Properties predicted by machine learning for known or invented materials (not simulated directly)

La$_{2}$Pd$_{2}$SiP (P-6m2)
functional: ML-DFT (r2SCAN)
cohesive energy: 5.22 eV per atom

BaSm2CdO5 (Immm)
functional: ML-r2SCAN shifted to the HSE06 gap
long-wavelength limit of the optical refractive index n$_{∞}$: 2.01

Cu(001)/CeO$_{2}$(110) (fluorite structure) interface
functional: ML-r2SCAN+rVV10
equilibrium interface separation d$_{eq}$: 1.97 Å

BiGa3S6 (P21/m)
functional: ML-r2SCAN+rVV10 and r2SCAN
frequency of the strongest IR mode: 197 cm-1